Estimates from a network trained on simulations for materials that may not exist

formula & functional & remark & electron barrier from the first layer into the second [eV] \\
\hline
In$_{x}$Al$_{1-x}$As (x = 0.375)/Hg$_{x}$Mg$_{1-x}$Se (x = 0.3125) on Zn$_{0.375}$Cd$_{0.625}$Se(001) & ML-HSE06 with spin–orbit coupling & this method failed a lab check & -0.5 \\